# Surrogate-model predictions for materials that may not exist

- PdSn/Si (001) contact, with Se segregated at the interface: ML-r2SCAN with HSE06 band edges (remark: this method failed a lab check) electron barrier 0.48 eV
- Cs4La3YS8 (R-3m), neutral S vacancy, S-rich: ML-r2SCAN+rVV10 formation energy 5.16 eV
- Nb1 S4 Tm1 (C2/c, no. 15): ML-r2SCAN meta-GGA shear modulus 21.6 GPa
- amorphous Ag25Ge5S6P64: ML-r2SCAN+rVV10 (remark: a learned potential made the glass) Young's modulus 55 GPa
- Cu1 Ga4 Mn1 O8 (I-4m2, no. 119): ML-r2SCAN+U bulk modulus 180 GPa
- Bi1 Mg2 Na1 O10 Si1 Sr3 (R-3c, no. 167): ML-r2SCAN+U estimated band gap 2.23 eV
- amorphous SiO2/HfO2 with an oxide layer of 50% Cs and 50% La: ML-r2SCAN meta-GGA (remark: a learned potential made the glass; this method failed a lab check; the HfO2 is largely crystalline) threshold shift -1.346 V
- Al6 Re5 (Immm, no. 71), (001) surface: ML-RPBE adsorption energy of S by RPBE -1.76 eV
- As2 Gd1 Ni1 (Cmcm, no. 63), (100) surface: ML-r2SCAN meta-GGA work function 4.15 eV
- Mn1 O4 Si1 Zn1 (Cmcm, no. 63): ML-r2SCAN+U electron effective mass 0.39 m_e
- Al1 Cr3 O6 (R3, no. 146), Ge_Cr defect, in the growth that favours it most: ML-r2SCAN with HSE06 band edges (remark: further charges may be stable) formation energy with Fermi level in mid gap 1.16 eV
- tetragonal BaTiO3 (110) covered by AgCoO2 (10-10): ML-r2SCAN+rVV10 with HSE06 band edges valence offset (film less substrate) 1.31 eV
- ZrPd3 on diamond(110): ML-r2SCAN with HSE06 band edges (remark: this method failed a lab check) electron barrier 4.24 eV
- NaNbO3/Sr0.5Pb0.5Zr0.75Ti0.25O3 on BaSnO3(001): an ML model of a dielectric-dependent hybrid with spin–orbit coupling (remark: this method failed a lab check) hole barrier from the first layer into the second -0.51 eV
- NbP (103) contact on CaCN2 (11-20): ML-r2SCAN+rVV10 with HSE06 band edges (remark: this method failed a lab check) electron barrier 2.88 eV
- B16 Ca4 Cu3 Ni24 (C2/m, no. 12): ML-r2SCAN meta-GGA estimated band gap 0.00 eV